Estimates from a network trained on simulations for possibly hypothetical materials (not calculations)

We ran ML-r2SCAN meta-GGA on orthorhombic CuPd₂Sn (Pmmn) and found that its imaginary dielectric function ε_2 (interband only) at 5 eV is 6.94.